Estimated by a model fitted to DFT

P6/mmm VB2(10-12) on Fd-3m PrMg2(100) / estimated r2SCAN+rVV10 / ideal work of separation: 3.84 J/m^2
cubic TaN(100) grown on ThRh3(100) / estimated r2SCAN+rVV10 / ideal work of separation: 4.14 J/m^2
Pm-3m FeCo(110) on I-42d CuGaS2(101) / estimated r2SCAN+rVV10 (remark: this method failed a lab check: work of separation) / ideal work of separation: 2.05 J/m^2
Fm-3m ThN(100) on P21/m Ir4Si5(001) / estimated r2SCAN+rVV10 / ideal work of separation: 2.66 J/m^2
MgSiAs2(001) grown on LaOF(001) / estimated r2SCAN+rVV10 / ideal work of separation: 1.37 J/m^2
Sr2Si(100) grown on TiO2(101) [I4_1/amd] / estimated r2SCAN+rVV10 / ideal work of separation: 1.38 J/m^2
Pnnm Pd2B(010) on P63/mcm Hf5Ge3(10-10) / estimated r2SCAN+rVV10 / ideal work of separation: 4.05 J/m^2
Cr(110) on a V2C(110) substrate / estimated r2SCAN+rVV10 (remark: this method has passed no lab check, and failed one on pairs that react) / ideal work of separation: 3.95 J/m^2
Fd-3m LuRh2(110) on P4/mmm MnPt(110) / estimated r2SCAN+rVV10 / ideal work of separation: 3.77 J/m^2
V(110) on a β-gallia-type Ga2O3(010) substrate / estimated r2SCAN+rVV10 (remark: this method failed a lab check: a work of adhesion's change between two substrates) / ideal work of separation: 3.91 J/m^2
P4/mbm Mo3B2(201) on Imma Zn2SnO4(010) [spinel (110)] / estimated r2SCAN+rVV10 (remark: this method failed a lab check: work of separation) / ideal work of separation: 3.18 J/m^2
In(001) grown on FePt(100) / estimated r2SCAN+rVV10 / ideal work of separation: 2.88 J/m^2
ZnSnSb2(110) grown on cubic ZnS(110) / estimated r2SCAN+rVV10 / ideal work of separation: 0.43 J/m^2
ZrGe(001) grown on Ir(110) / estimated r2SCAN+rVV10 / ideal work of separation: 4.17 J/m^2
Nb2C(100) grown on Ca2Ge(100) / estimated r2SCAN+rVV10 (remark: this method failed a lab check: work of separation) / ideal work of separation: 2.18 J/m^2
ZnSb2O6(101) grown on TiNiSn(110) / estimated r2SCAN+rVV10 / ideal work of separation: 2.5 J/m^2
RbI(110) grown on K2PtS2(001) / estimated r2SCAN+rVV10 / ideal work of separation: 0.44 J/m^2
Cu3Au(111) on a MoC(10−11) substrate / estimated r2SCAN+rVV10 (remark: this method has passed no lab check, and failed one on pairs that react) / ideal work of separation: 3 J/m^2
P21/c Ca3WO6(10-1) on F-43m SiGe(110) / estimated r2SCAN+rVV10 / ideal work of separation: 1.79 J/m^2
VIr3(110) grown on HfIr3(111) / estimated r2SCAN+rVV10 / ideal work of separation: 4.88 J/m^2
TaAs2(20-1) grown on Pt2Te3(0001) / estimated r2SCAN+rVV10 / ideal work of separation: 0.62 J/m^2
Cmcm HfGe2(010) on Pnma BaCu2S2(100) / estimated r2SCAN+rVV10 (remark: this method failed a lab check: work of separation) / ideal work of separation: 2.01 J/m^2
Fe(110) on a polar orthorhombic hafnia-type HfO2(210) substrate / estimated r2SCAN+rVV10 (remark: this method failed a lab check: a work of adhesion's change between two substrates) / ideal work of separation: 1.55 J/m^2
R-3m PtCoO2(01-12) on Pnma IrGe(001) / estimated r2SCAN+rVV10 / ideal work of separation: 1.86 J/m^2